Within ML-HSE, O on F's site in KMgF3 (Pm-3m) (remark: further charges may be stable) is found to have a transition level ε(+1/0) measured from the VBM of 1.57 eV.

Within ML-HSE, Cl on O's site in Zn2SnO4 (Cmmm) (remark: further charges may be stable) is found to have a transition level ε(+1/0) measured from the VBM of 2.45 eV.